Formula; Symmetry; System; Theory; Remark; Result
Sr3In2RhS9; P4/mmm; -; ML-r2SCAN+U; -; free-carrier plasma frequency 1.94 eV
glassy SiBNO (atomic ratio Si:B:N:O = 11:66:20:3, density 2.915 g/cm³); -; -; ML-r2SCAN+rVV10; a learned potential made the glass; energy of formation -0.24 eV per atom
diamond (110) covered by YSi; -; -; ML-r2SCAN with HSE06 band edges; this method failed a lab check; Schottky barrier Φ_n 4.22 eV
C3H9BF3P; P21/m; (11-1) surface plane; ML-r2SCAN meta-GGA; -; γ_surf 0.06 J/m2
Na2HgO2 (001) [I4/mmm] on top of BaS3 (100) [P-421m], lattice match 2; -; -; ML-r2SCAN+rVV10 with HSE06 band edges; -; hole barrier from Na2HgO2 into BaS3 0.67 eV
Hf2Zr5NbSi2; F-43m; (110) surface plane; ML-r2SCAN meta-GGA; -; electron work function 3.62 eV
Cs2Al2TiTeO9; P21/m; -; ML-HSE06 hybrid DFT; without LO-TO splitting; maximum zone-center phonon frequency (no LO-TO splitting) 941 cm^-1
glassy SbTeS (atomic ratio Sb:Te:S = 6:51:43); -; -; ML-r2SCAN with HSE06's shift; "a learned potential made the glass; this method failed a lab check"; predicted optical band gap E_g from the Tauc plot 0.67 eV
In4SnGeS8; R3m; (10-14) surface plane; ML-RPBE; -; DFT-RPBE COOH adsorption energy -0.08 eV
YLuO3/CaZrO3 on SrTiO3(001); -; -; an ML model of a dielectric-dependent hybrid with spin–orbit coupling; this method failed a lab check; electron barrier from YLuO3 into CaZrO3 -1.19 eV
Zr2TaP2; P4/mbm; (111) surface; ML-r2SCAN+rVV10; -; electron work function 3.97 eV
AcTeS; P4/nmm; -; ML-HSE06 hybrid DFT; -; predicted band gap 0.00 eV
IrTe2 contact to 1L-HfSe2; -; -; ML-r2SCAN+rVV10 with HSE06 band edges; this method failed a lab check; Schottky barrier Φ_n 0.30 eV
AgGaSi2P4; I-42m; (211) surface plane; ML-r2SCAN meta-GGA; -; γ_surf 0.78 J/m2
ZnIr2S4; Fd-3m; antisite sulfur on the zinc sublattice (S_Zn); ML-r2SCAN with HSE06 band edges; further charges may be stable; charge-state transition level (+/0) referenced to the VBM 0.48 eV
LaAlO3 (10-14) [R-3c] on top of ZrOS (100) [P213]; -; -; ML-r2SCAN+rVV10 with HSE06 band edges; -; hole barrier from LaAlO3 into ZrOS -1.68 eV